Read every value below as a machine-learned estimate of what the stated method would give, not as a calculation or measurement. Some random noise has been added.

Property: relaxed separation work; system: the Ag(001)/ZnO(10-10) (wurtzite structure) interface with H at a dose of 1.2e15 cm^-2 (remark: this method failed a lab check: a work of adhesion's change between two substrates); estimated r2SCAN+rVV10 value: 1.0 J/m2.
Evaluating the defect-pair binding energy for one Fe atom adsorbed on the sheet paired with the Cl adatom at nearest-neighbour distance in monolayer MoS2 (remark: all defects neutral) with estimated HSE06 gives 3.96 eV.
Modelling an overlayer of Pd(001) on PtCoO2(01-12) (delafossite structure) with H impurities at 8.7e14 cm⁻² at the buried interface (remark: not checked against measurements) with estimated r2SCAN, one finds that the relaxed separation work (lower of the values for leaving the impurity on the film or on the substrate) is 1.7 J/m².
With exchange and correlation described by estimated HSE06, the pair binding energy (energy of the isolated neutral defects minus that of the neutral pair) for one Li atom in an interstitial position paired with one S atom in place of a host O atom at nearest-neighbour distance in Y2O3 is 0.50 eV.
